# Approximate values from a learned model (not first-principles results)

Zr7Ta4Be2SiPN8 (Cmmm) by ML-r2SCAN -> elastic modulus c12 136 GPa